Estimates, from a fitted model

Columns: ML-estimated formation enthalpy [eV/atom]; ML-estimated total thermal conductivity [W/mK]
Bi5Ce3O12 is -2.30 1.41
CYb2 is -0.34 4.20
Cr3Li2O10 is -1.77 3.23
Se3Zn4 is -0.67 1.95
RhSi2 is -0.50 42.1
monoclinic F7LuSi (No. 4) is -3.86 2.35
HoCo0.4Zn0.6O2.968 is -2.74 2.39
O6WYb2 is -3.21 3.59